Values estimated by a neural network for possibly hypothetical materials (not first-principles results):

Q: What does ML-r²SCAN give for Cu3Pd4Pt in P4/mmm, tetragonal?
A: The cohesive energy per atom with spin-orbit coupling (SOC) is 4.27 eV per atom.

Task: estimate the ML-r²SCAN result for AlC2GaLi2 in R-3m, rhombohedral.
Answer: specific heat at constant volume at 298 K 0.790 kJ/(kg K)